Properties predicted by machine learning for possibly hypothetical materials

[ML-r2SCAN+rVV10] monoclinic SrY2F8 (C2/m, no. 12): electron effective mass = 1.1 electron masses
[ML-DFT-HSE06] tetragonal CuZnSrBiN4 (I-4, no. 82): predicted band gap = 0.1 eV
[ML-r2SCAN+rVV10 with HSE06 band edges] 1L-WSSe (S side down) contacted by ZrSiTe (remark: this method failed a lab check): electron barrier = 0.9 eV
[ML-DFT-r2SCAN] amorphous SiO2/HfO2 gate stack with 75% La–25% Sn oxide dipole layer (remark: a learned potential made the glass; this method failed a lab check; the HfO2 is largely crystalline): threshold shift = -0.53 V
[ML-r2SCAN+rVV10] rhombohedral Mg2OF2 (R-3m, no. 166): hole mass = 4 m_e
[ML-DFT-HSE06] TbWN3 (Pbcn) (remark: 4f levels left out): predicted band gap = 2.9 eV
[ML-DFT-r2SCAN] double perovskite LiLa2SbO6, evaluated at temperature T = 300 K: isotopically pure lattice thermal conductivity = 2.6 W/(m K)
[ML-DFT-r2SCAN] tetragonal CsZn2SnP3 (P4_2/mmc, no. 131): shear modulus = 29 GPa
[ML-r2SCAN+rVV10] 1L-antimonene contacted by HfN (100): unrelaxed work of separation = 1.8 J/m²
[ML-r2SCAN+rVV10] orthorhombic CsCl3 (Pnma, no. 62), (210)-oriented surface: surface energy = 0.2 J/m²
[ML-DFT-r2SCAN] rhombohedral Ni3Ag2Se2 (R-3m, no. 166): phonon-limited resistivity at 300 K = 36 μΩ cm
[ML-DFT-r2SCAN] orthorhombic Zr4AuPt (Pbam, no. 55): plasma frequency = 2.6 eV